A fitted model's guesses for real and hypothetical materials (not first-principles results)

Calculations on cubic Rh$_{2}$CoW (3 3 1) (Fm$\bar{3}$m) with ML-r2SCAN yield a WF of 4.66 eV.
With ML-r2SCAN+rVV10, we obtain for melt-quenched amorphous Ga$_{14}$Sn$_{9.2}$Al$_{7.4}$Zr$_{6.3}$O$_{63.1}$ (remark: a learned potential made the glass) a Young's modulus (Y) of 132 GPa.